At the ML-r²SCAN+rVV10 level, bilayer CrAgP₂Se₆ (remark: this method failed a lab check) shows a work of separation W_sep of 0.26 J/m².
According to ML-r²SCAN+rVV10, bilayer BaNb₂F₁₂ (remark: this method failed a lab check) has a work of separation W_sep of 0.29 J/m².
At the ML-r²SCAN+rVV10 level, bilayer ZrTeS (remark: this method failed a lab check) shows a work of separation W_sep of 0.28 J/m².
At the ML-r²SCAN+rVV10 level, bilayer PtI₂ (remark: this method failed a lab check) shows a work of separation W_sep of 0.31 J/m².
According to ML-r²SCAN+rVV10, bilayer PdSbS (remark: this method failed a lab check) has a work of separation W_sep of 0.50 J/m².
According to ML-r²SCAN+rVV10, bilayer CrTe₃ (remark: this method failed a lab check) has a work of separation W_sep of 0.42 J/m².
According to ML-r²SCAN+rVV10, bilayer YAsS₄ (remark: this method failed a lab check) has a work of separation W_sep of 0.23 J/m².
At the ML-r²SCAN+rVV10 level, bilayer TaPd₂ (remark: this method failed a lab check) shows a work of separation W_sep of 0.41 J/m².
At the ML-r²SCAN+rVV10 level, bilayer CdSe (remark: this method failed a lab check) shows a work of separation W_sep of 0.29 J/m².
According to ML-r²SCAN+rVV10, bilayer Sr₂FeO₃Br (remark: this method failed a lab check) has a work of separation W_sep of 0.32 J/m².
At the ML-r²SCAN+rVV10 level, bilayer Sn2Te6I (remark: this method failed a lab check) shows a work of separation W_sep of 0.34 J/m².
At the ML-r²SCAN+rVV10 level, bilayer LuNH3F3 (remark: this method failed a lab check) shows a work of separation W_sep of 0.64 J/m².
According to ML-r²SCAN+rVV10, bilayer AlGeTe3 (remark: this method failed a lab check) has a work of separation W_sep of 0.25 J/m².
At the ML-r²SCAN+rVV10 level, bilayer Ni₅As₂Se₄ (remark: this method failed a lab check) shows a work of separation W_sep of 0.47 J/m².
According to ML-r²SCAN+rVV10, bilayer NiNBr (remark: this method failed a lab check) has a work of separation W_sep of 0.25 J/m².
At the ML-r²SCAN+rVV10 level, bilayer ZrTiS₄ (remark: this method failed a lab check) shows a work of separation W_sep of 0.30 J/m².
According to ML-r²SCAN+rVV10, bilayer Tl3SeO3(OH) (remark: this method failed a lab check) has a work of separation W_sep of 0.34 J/m².
According to ML-r²SCAN+rVV10, bilayer Ba2N (remark: this method failed a lab check) has a work of separation W_sep of 0.37 J/m².
According to ML-r²SCAN+rVV10, bilayer Bi₂TeS₂ (remark: this method failed a lab check) has a work of separation W_sep of 0.28 J/m².
According to ML-r²SCAN+rVV10, bilayer Ta₂PdO₆ (remark: this method failed a lab check) has a work of separation W_sep of 0.45 J/m².
According to ML-r²SCAN+rVV10, bilayer V₂PdSe₆ (remark: this method failed a lab check) has a work of separation W_sep of 0.38 J/m².
According to ML-r²SCAN+rVV10, bilayer W₂Pd₃Te₅ (remark: this method failed a lab check) has a work of separation W_sep of 0.37 J/m².
At the ML-r²SCAN+rVV10 level, bilayer InOCl (remark: this method failed a lab check) shows a work of separation W_sep of 0.21 J/m².
At the ML-r²SCAN+rVV10 level, bilayer Ta₂CuS₄ (remark: this method failed a lab check) shows a work of separation W_sep of 0.40 J/m².